crystal; symmetry; system; theory; remark; (0/−) CTL above the VBM [eV]
BaO; Fm-3m; F on O's site; ML-r2SCAN with HSE06 band edges; further charges may be stable; 3.8
GeSe2; Fdd2; F on Se's site; ML-r2SCAN+rVV10 with HSE06 band edges; further charges may be stable; 1.4
Sr₂AlSbS₅; Cmc2₁, #36; Sb vacancy (V(Sb)); ML-r2SCAN with HSE06 band edges; further charges may be stable; 0.4
Cu₂B₂SeS₃; C2, #5; N atom occupying a S lattice site (N(S)); ML-DD-RSH-CAM; further charges may be stable; 0.4
SrLaCuSe₃; Cmcm, #63; La-on-Se antisite defect (La(Se)); ML-HSE06; further charges may be stable; 1.9
ZnF2; P42/mnm; O on F's site; ML-HSE06; further charges may be stable; 3.2
Sr₃Si₂As₄; C2/c, #15; Ge atom occupying an As lattice site (Ge(As)); ML-r2SCAN+rVV10 with HSE06 band edges; further charges may be stable; 0.8
Y₃ONS₂; C2/m, #12; Mg atom occupying an Y lattice site (Mg(Y)); ML-HSE06; further charges may be stable; 0.7